Machine-learning estimates, not calculations

crystal; system; functional; remark; charge transition level (-2/-3) below the conduction band minimum [eV]
monoclinic HfO2; 1NN complex of Na at an interstitial site with Mo at a site normally held by Hf; ML-estimated HSE06; shallow levels aren't counted; 0.1